These calculated values have been blurred a little, so none is exact

{"compound": "monoclinic Ga2O3", "system": "vacancy on the O sublattice next to In at a site normally held by Ga", "method": "approximate HSE06", "reaction energy gain for In_Ga(0) + v_O(0) → In_Ga–v_O(0) [eV]": 0.45}
{"compound": "monoclinic HfO2", "space_group": "P21/c", "system": "first-neighbour pair formed by a single Lu atom replacing Hf and Sr on the Hf sublattice", "method": "approximate HSE06", "defect-pair binding energy for Lu_Hf(-1) + Sr_Hf(-2) → Lu_Hf–Sr_Hf(-3) [eV]": -0.1}